| Formula | Space group | Case | Method | Remark | Result |
|---|---|---|---|---|---|
| La2SnOS4 | Pbam | F on O's site | ML-r2SCAN with HSE06 band edges | further charges may be stable | (1-/0) thermodynamic transition level above the valence band edge 1.4 eV |
| ML WSi2N4/NbS2 | - | - | ML-r2SCAN+rVV10 with HSE06 band edges | this method failed a lab check | φBn 2.4 eV |
| UCa2Na3S6 (31-1) surface | C2/m | from the bulk band edges | ML-r2SCAN | - | ionization potential 4.8 eV |
| Sn2Ag4CaSr3Se10 | C2/m | - | ML-HSE06 | - | ε∞ 7.7 |
| YTi3Mn4Zn5GeRh2 | R3m | - | ML-r2SCAN | - | shear modulus 54 GPa |
| RuNbB | Pmma | V_B⁰, under boron-rich conditions | ML-r2SCAN | - | energy of formation 1.4 eV |
| Ag3Ni2La5 | Cmcm | Ag–Ni antisite pair, charge: 0 | ML-r2SCAN | - | formation energy of a pair of neighbouring anti-site defects 0.2 eV |
| Ba2Ti8Ga10CoPt | Pmma | - | ML-r2SCAN | - | formation enthalpy -0.5 eV/atom |
| NiMgF4 | Cmmm | - | ML-r2SCAN+U | - | hole effective mass mh* 7 m_e |
| junction between SrSnO3 and BiScO3, pseudomorphic on Ca0.5Pb0.5Zr0.5Sn0.5O3(001) | - | - | an ML model of a dielectric-dependent hybrid with spin–orbit coupling | this method failed a lab check | barrier height for electrons going from the first layer to the second layer 0.6 eV |
| amorphous Ga78Mo14Al8 oxynitride with 59% N | - | - | ML-r2SCAN+rVV10 | a learned potential made the glass | Young modulus 136 GPa |
| MnCu2GeTe4 | I-42m | - | ML-r2SCAN+rVV10, quasi-harmonic to first order | - | αV/3 at 300 K (r2SCAN) 8 ppm/°C |
| amorphous Si70Sr26Y4 oxide | - | - | ML-r2SCAN | a learned potential made the glass | predicted band gap Eg including band-tail states 4.4 eV |
| Na2ScBiPb2O6 | P-4 | at 300 K | ML-r2SCAN | - | lattice thermal conductivity κl in the absence of isotopic disorder 1.7 W/(m·K) |
| Ca3AlN3 | P4/mmm | - | ML-HSE06 | - | predicted bandgap energy 1.0 eV |
| tetragonal Ba2Nb5O9(001) on top of orthorhombic ScGe(111) | - | - | ML-r2SCAN+rVV10 | this method failed a lab check | work of separation W_sep 1.3 J/m^2 |
| MgBeHf3 (001) surface | Cmcm | - | ML-r2SCAN | - | surface energy per unit area 1.7 J/m^2 |
| cubic Ar(100) on a cubic GaAs(100) substrate, coincidence cell 2 | - | - | ML-r2SCAN+rVV10 with HSE06 band edges | - | barrier height for holes going from the film to the substrate -6.2 eV |
| Al14V (111) surface | P4_2/mnm | - | ML-r2SCAN | - | electron work function 4.1 eV |
| C-type Gd2O3(110) on a cubic CaO(100) substrate | - | - | ML-r2SCAN+rVV10 with HSE06 band edges | 4f levels left out | barrier height for holes going from the film to the substrate -0.4 eV |
| monolayer BiOBr on Pd(110) | - | - | ML-r2SCAN+rVV10 | - | work of separation without relaxation 0.8 J/m^2 |
| SrYSe2 | R-3m | (10-14) surface | ML-r2SCAN+rVV10 | - | electron work function 2.1 eV |
| Ga4Zn3La | P4/mmm | - | ML-r2SCAN | - | bulk modulus B 78 GPa |
| amorphous Al89Y11 oxide | - | - | ML-r2SCAN+rVV10 | a learned potential made the glass | Young modulus 149 GPa |